## NdTiAlFe2O7 [P1]
ML-r²SCAN+U results
remark: without LO-TO splitting
highest zone-center phonon frequency: 743 cm⁻¹

## V₄SnO₉F₄ [P2₁2₁2₁]
ML-DFT-HSE06 results
predicted band gap: 2.52 eV

## CrNb2O5N [Cm]
ML-r²SCAN+U results
formation energy: -2.47 eV per atom

## PbSn₂PoTe₂ [P3m1]
ML-DFT-HSE06 results
predicted band gap: 0.44 eV

## hafnium metal (Hf) [P6/mmm], dilute Rh solute
ML-DFT-r2SCAN results
heat of solution from its element: -0.27 eV

## NaY(SeO4)2 [I-4]
ML-DFT-r2SCAN results
hole mass: 5.2 m_e

## Mg6Cd3Ge9Pb2Se14S6 [P1]
ML-r²SCAN+rVV10 results
static dielectric constant: 17.9

## amorphous Ge₂₈As₈S₆₄
an ML model of a learned potential results
density: 2.59 g/cm³

## Y₅FeS₄(100) surface [Immm]
ML-DFT-r2SCAN results
surface energy: 0.83 J/m²

## AlP(110)/MgF₂(100) junction
ML-r²SCAN+rVV10 results
remark: this method failed a lab check
work of separation: 0.84 J/m²

## La₆Sc₆Co₆Pt(310) surface [Im-3]
ML-DFT-r2SCAN results
surface energy: 1.06 J/m²

## TmTl(100)/Ge(100) interface, coincidence cell 3
ML-r²SCAN+rVV10 with HSE06 band edges results
remark: this method failed a lab check; 4f levels left out
electron barrier: 0.53 eV

## amorphous Tb1O0.91P0.39 on GaAs
ML-r²SCAN with hybrid band edges results
remark: a learned potential made the glass; this method failed a lab check; 4f levels left out
electron barrier: 1.24 eV

## amorphous Ge₁₁P₉Se₈₀
ML-r²SCAN+rVV10 results
remark: a learned potential made the glass
density: 4.06 g/cm³

## NaTa0.5Sb0.5O3/KNbO3 on PrScO3(001)
an ML model of a dielectric-dependent hybrid + spin-orbit coupling results
remark: this method failed a lab check
electron barrier from the first layer into the second: -1.31 eV

## SiScO₄ [P2/c], absolute temperature 300 K
ML-DFT-r2SCAN results
isotopically pure lattice thermal conductivity: 9.5 W/(m K)

## YNi on diamond(001)
ML-DFT-r2SCAN results
interface energy: 2.87 J/m²

## Cs2CdZn2S4 [C2/m]
ML-DFT-r2SCAN results
mean electron effective mass: 0.31 electron masses

## Sc5Ge2 [Cmc21]
ML-DFT-r2SCAN results
bulk modulus: 77 GPa

## CdBSbS [R3m], Cd migration by the interstitial mechanism, charge: 2, path: the easiest
ML-HSE06 on a learned potential's paths results
migration barrier: 0.22 eV

## V₄Mo₂Cr₃(10-12) surface [P-3m1]
ML-DFT-r2SCAN results
surface energy: 2.85 J/m²

## Sn₂HfO₆(0001) surface [P-3m1]
ML-DFT-r2SCAN results
ionization potential: 8.45 eV

## InₓGa₁₋ₓAs (x = 0.9375)/In₀.₁₈₇₅Al₀.₈₁₂₅As₀.₄₃₇₅Sb₀.₅₆₂₅ heterojunction grown on InP(001)
ML-HSE06 + spin-orbit coupling results
remark: this method failed a lab check
electron barrier from the first layer into the second: 1.13 eV

## TlBiPbC₃S₁₁ [P2₁/c]
ML-r²SCAN+rVV10 results
formation energy: -0.11 eV per atom

## Sr₄NbSbO₆ [I4₁cd]
ML-DFT-r2SCAN results
formation energy: -2.75 eV per atom

## SbSF [P2₁/m]
ML-r²SCAN+rVV10 results
formation energy: -1.22 eV per atom

## Nb₂AsSe₂(20-21) surface [P6₃/mmc]
ML-r²SCAN+rVV10 results
surface energy: 1.10 J/m²

## CaZnTeF [P4/nmm]
ML-DFT-r2SCAN results
bulk modulus: 47.0 GPa

## SrTl(111)/Sc₂Se₃(001) junction
ML-r²SCAN+rVV10 results
remark: this method failed a lab check
work of separation: 1.15 J/m²

## Y₂CrO₆ [I-42m]
ML-DFT-r2SCAN results
static dielectric constant: 13.2

## NdPt₂(111)/cubic C(111) interface
ML-r²SCAN+rVV10 with HSE06 band edges results
remark: this method failed a lab check; 4f levels left out
electron barrier: 4.24 eV

## Pt₉O₂₂ [P2₁/m]
ML-DFT-HSE06 results
predicted band gap: 0.00 eV